Values estimated by a neural network for materials that may not exist (not simulated directly)

We ran ML-r²SCAN+rVV10 with HSE06 band edges on the MgMoO$_4$(010)/LiI(100) heterojunction, coincidence cell 2 and found that its valence band step from LiI to MgMoO$_4$ is -2.53 eV.
When the K$_2$SO$_4$(010)/K$_2$S(111) heterojunction is calculated with ML-r²SCAN+rVV10 with HSE06 band edges, the valence band step from K$_2$S to K$_2$SO$_4$ is -3.16 eV.
We ran ML-r²SCAN+rVV10 with HSE06 band edges on the Cu$_3$VSe$_4$(110)/PbClF(001) heterojunction and found that its valence band step from PbClF to Cu$_3$VSe$_4$ is 3.05 eV.
We ran ML-r²SCAN+rVV10 with HSE06 band edges on the SrIn$_2$P$_2$(0001)/SnSb$_2$Te$_4$(0001) heterojunction, coincidence cell 2 and found that its valence band step from SnSb$_2$Te$_4$ to SrIn$_2$P$_2$ is 0.16 eV.